Compound	Space group	System	Functional	Remark	Result
Sr$_5$Se$_4$S	Immm	interstitial Se (Se$_{i}$), defect formation energy minimized over growth conditions	ML-r2SCAN+rVV10 with HSE06 band edges	further charges may be stable	formation energy with the Fermi level at midgap 1.71 eV
Ba3Sr9Bi4I6Br6	P4/mmm	interstitial H	an ML model of the study of a defect (r2SCAN, against HSE06's band edges)	further charges may be stable	mid-gap defect formation energy in the most favourable chemical-potential limit 1.02 eV
LiSrB$_5$O$_9$	P2$_1$/c	Sr vacancy defect (VSr), defect formation energy minimized over growth conditions	ML-r2SCAN with HSE06 band edges	further charges may be stable	formation energy with the Fermi level at midgap 0.90 eV
SrSnSeO$_6$	P312	Sr vacancy defect (VSr), defect formation energy minimized over growth conditions	ML-r2SCAN with HSE06 band edges	further charges may be stable	formation energy with the Fermi level at midgap 3.99 eV
Rb$_3$La$_2$PuO$_6$	C2/m	La on the Pu site (LaPu), defect formation energy minimized over growth conditions	ML-r2SCAN with HSE06 band edges	further charges may be stable	formation energy with the Fermi level at midgap 0.11 eV
Ti3Ni4Bi4	I-42m	Ti vacancy, in the growth that favours it most	ML-r2SCAN with HSE06 band edges	further charges may be stable	formation energy with the Fermi level at midgap 1.92 eV
AuCuAl2O4	P-6m2	Au on Cu's site, in the growth that favours it most	ML-r2SCAN with HSE06 band edges	further charges may be stable	formation energy with the Fermi level at midgap 0.69 eV
Tl$_2$ThCl$_6$	C2/c	S replacing Cl (SCl)	an ML model of the study of a defect (r2SCAN+rVV10, against HSE06's band edges)	further charges may be stable	mid-gap defect formation energy in the most favourable chemical-potential limit 0.48 eV